Estimated by a model fitted to DFT

ML-predicted r2SCAN+rVV10 run on body-centered tetragonal In(110)/tetragonal Hf2Ge(211) junction finished: work of separation = 2.15 J/m²
ML-predicted r2SCAN+rVV10 run on CsCl-type HoHg(111)/cubic Ir(100) junction finished: work of separation = 4.44 J/m²
ML-predicted r2SCAN+rVV10 run on L21 Co2FeAl(111)/hexagonal TaB2(0001) junction finished: work of separation = 4.83 J/m²
ML-predicted r2SCAN+rVV10 run on MAX-phase Ti2AlN(0001)/cubic Na2S(111) junction (remark: this method failed a lab check: work of separation) finished: work of separation = 0.67 J/m²
ML-predicted r2SCAN+rVV10 run on cubic NaBr(110)/orthorhombic BaBr2(100) junction finished: work of separation = 0.25 J/m²
ML-predicted r2SCAN+rVV10 run on fcc Ag(100)/marcasite-type NiSb2(101) junction finished: work of separation = 1.6 J/m²
ML-predicted r2SCAN+rVV10 run on I4/mcm Hf2Ge(112) on Pn-3m SiC2N4(111) (remark: this method failed a lab check: work of separation) finished: work of separation = 1.83 J/m²
ML-predicted r2SCAN+rVV10 run on I4/m Nb5Te4(110) on R-3m LiPb(01-12) finished: work of separation = 0.59 J/m²
ML-predicted r2SCAN+rVV10 run on Ca(111)/Mo2C(110) (remark: this method has passed no lab check, and failed one on pairs that react) finished: work of separation = 2.48 J/m²
ML-predicted r2SCAN+rVV10 run on Ir(001)/TaC(001) (remark: this method has passed no lab check, and failed one on pairs that react) finished: work of separation = 4.16 J/m²
ML-predicted r2SCAN+rVV10 run on hexagonal Co(0001)/hexagonal AuSn(10-10) junction finished: work of separation = 2.3 J/m²
ML-predicted r2SCAN+rVV10 run on rock-salt NaI(110)/cubic BaSe(100) junction finished: work of separation = 0.33 J/m²